# Machine-learning estimates for possibly hypothetical materials (not calculations)

Calculations on Ag2Ti5O11 (P21/m) with ML-r2SCAN+U yield a predicted energy gap of 2.24 eV.